# Estimates from a network trained on simulations for materials that may not exist

[ML-DFT (r2SCAN)] F in Cu at 400 K: free energy of segregation to grain boundaries = -1.01 eV
[ML-DFT (r2SCAN)] Co4Sn3V3 [#156], (11-20) surface plane: surface energy = 1.69 J/m2
[ML-r2SCAN+rVV10] monolayer WS2 on TiS2: unrelaxed work of separation = 0.28 J/m²
[ML-r2SCAN+D3] glassy Ge0.46As0.2Te0.34 (remark: a learned potential made the glass): formation energy = 0.08 eV/atom